| compound | space group | system | method | remark | result |
|---|---|---|---|---|---|
| SrY2GeTe6 | P1 | - | ML-r2SCAN and r2SCAN+rVV10 | - | high-frequency relative permittivity 8.7 |
| (112) CaNaSb surface | Pnma | from the bulk band edges | ML-DFT-r2SCAN | - | E_vac − E_VBM 3.91 eV |
| (0001) Zr₃Y₆N₈F₂ surface | R3̄m | - | ML-r2SCAN+rVV10 | - | E_surf 0.21 J/m^2 |
| (015) Hg₄In₃LaRb₄ surface | Amm2 | - | ML-r2SCAN+rVV10 | - | E_surf 0.41 J/m^2 |
| Mg₂SiGeAs₄ | I4̄2d | - | ML-DFT-r2SCAN | without LO-TO splitting | highest-frequency Γ mode without LO–TO splitting 376 cm-1 |
| As₂S₃ | P2₁/m | - | ML-DFT-HSE06 | - | predicted Eg 1.45 eV |
| ZnVO₅As | P2₁ | - | ML-DFT-r2SCAN | - | hole effective mass mp* 6.3 m_0 |
| AlIn₂N₃ | Cmc2₁ | point defect Hᵢ | ML-DD-RSH-CAM | further charges may be stable | (0/+1) defect level above the top of the valence band 2.29 eV |
| Ni₆CoFeSe₈ | P4̄3m | - | ML-DFT-r2SCAN | - | plasma energy ħω_p 2.17 eV |
| Mn₂MgSe₃ | P6₃/mcm | - | ML-r2SCANh | - | static dielectric constant 19.0 |
| quartz-type AlAsO₄(101̄2) on top of tetragonal MgSiAs₂(100) | - | - | ML-r2SCAN+rVV10 with HSE06 band edges | - | barrier height for holes going from AlAsO₄ to MgSiAs₂ -4.12 eV |
| Hf₂LiBa₃N₆ | P3̄m1 | - | ML-DFT-r2SCAN | - | predicted Eg 0.00 eV |
| W/AlSb(110) stack | - | - | ML-DFT-r2SCAN | - | interfacial energy per unit area (γ_int) 1.75 J/m^2 |
| tetragonal Pb₂ZrTiO₆(110) [perovskite (100)] on cubic LaP(100) | - | - | ML-r2SCAN+rVV10 | this method failed a lab check | ideal work of separation 1.58 J/m^2 |
| hexagonal LiKSO₄ | - | - | ML-DFT-r2SCAN | - | incompressibility 35.2 GPa |
| junction between PbHfO₃ and BiScO₃, strained to BiYO₃ (001) | - | - | an ML model of a dielectric-dependent hybrid+SOC | this method failed a lab check | barrier height for holes going from PbHfO₃ to BiScO₃ 0.13 eV |
| HfNBr bilayer (space group No. 59) | - | - | ML-r2SCAN+rVV10 | this method failed a lab check | W_sep 0.254 J/m^2 |
| HfAg₃NaS₄ | P4̄3m | neutral point defect Va_Ag, Ag-rich | ML-r2SCAN+rVV10 | - | formation energy E_f 0.77 eV |
| (110) Al₄Mn₃Sc₄Lu surface | P1 | - | ML-RPBE | - | RPBE Ead(CH₃) 0.06 eV |
| amorphous ZnO-In₂O₃-Ga₂O₃ (26.2 mol% In₂O₃ and 11.7 mol% Ga₂O₃, balance ZnO) | - | - | ML-DFT-r2SCAN | a learned potential made the glass | low-frequency dielectric constant 14.1 |
| copper containing dissolved lithium at 550 kelvin | - | - | ML-DFT-r2SCAN | - | Gibbs free energy of grain boundary segregation -0.24 eV |
| In₄HgS₂Se | P2/m | - | ML-r2SCAN+rVV10 | - | shear modulus 19.5 GPa |
| junction between Ca₀.₅Pb₀.₅Zr₀.₅Hf₀.₅O₃ and K₀.₅Na₀.₅NbO₃, strained to NaTaO₃ (001) | - | - | an ML model of a dielectric-dependent hybrid+SOC | this method failed a lab check | barrier height for holes going from Ca₀.₅Pb₀.₅Zr₀.₅Hf₀.₅O₃ to K₀.₅Na₀.₅NbO₃ 1.20 eV |
| Au₂Rh₉Ru₅Y₅ | Cmmm | - | ML-DFT-r2SCAN | - | plasma energy ħω_p 3.60 eV |
| Cs3MgIn10Sb7Te7 | P-1 | - | ML-r2SCAN+rVV10 | - | predicted Eg 0.83 eV |
| amorphous SiO₂-TiO₂-Y₂O₃ (molar ratio 48.6:43.2:8.1) | - | - | ML-DFT-r2SCAN | a learned potential made the glass | low-frequency dielectric constant 11.6 |
| Fe₇MnSr₈O₂₄ | Pm3̄m | - | ML-r2SCAN+U | - | shear modulus 105 GPa |
| GeSeS₃ | P1 | - | ML-r2SCAN+rVV10 | - | predicted Eg 1.67 eV |
| Pd8Cu2Si | C2/m | - | ML-DFT-r2SCAN | - | plasma energy ħω_p 4.04 eV |
| HgZn₂BeS₄ | C2 | - | ML-DFT-HSE06 | - | predicted Eg 2.83 eV |
| In₄PtIrSr₂ | Amm2 | - | ML-DFT-r2SCAN | - | predicted Eg 0.00 eV |
| TiCr2Se6S3 | I4/mmm | S and Ti on each other's sites, charge: 0 | ML-DFT-r2SCAN | - | swap energy ΔE_swap for two nearby atoms 2.69 eV |